Values estimated by a neural network for real and hypothetical materials

Q: What does ML-r²SCAN give for ZrRhAl5 in P4/mmm, tetragonal?
A: The shear modulus is 77 GPa.

Q: What does ML-r2SCAN+rVV10 give for ZnIr2 in P63/mmc, hexagonal?
A: The estimated band gap Eg is 0.00 eV.

Q: What does ML-r²SCAN give for YPt3 on O-terminated diamond(111)?
A: The interfacial energy γ is -2.69 J/m².

Q: What does ML-r2SCAN+rVV10 with HSE06 band edges give for MnIr(110) on top of Sr2Ta2O7(010) (remark: this method failed a lab check)?
A: The n-type SBH is 0.06 eV.

Q: What does ML-r2SCAN+rVV10 with HSE06 band edges give for TiC(100) on top of As2Se3(010), lattice match 2 (remark: this method failed a lab check)?
A: The n-type SBH is 0.94 eV.

Q: What does ML-r²SCAN give for LaAuZn(11-23) surface in P63/mmc, hexagonal?
A: The WF is 3.13 eV.

Task: estimate the ML-r²SCAN result for MoSr on amorphous ZrO2 (remark: a learned potential made the glass; this method failed a lab check).
Answer: effective workfunction Φ_eff 3.56 eV

Q: What does ML-RPBE give for Pd4H(210) surface in Pm-3m, cubic?
A: The ΔE_OH* (RPBE) is 0.48 eV.